Surrogate-model predictions

The sodium-copper pair (Na_Si–Cu_i) in α-quartz SiO2 in No. 154 was studied in estimated HSE06 hybrid DFT, where its binding energy of the complex (energy cost of separating the pair) for neutral pair from neutral constituents equals 7.68 eV.
The niobium-nickel pair (Nb_Hf–Ni_i) in monoclinic HfO2 was studied in ML-predicted HSE06 hybrid DFT (remark: shallow levels aren't counted), where its (+2/+1) defect level above the top of the valence band equals 2.88 eV.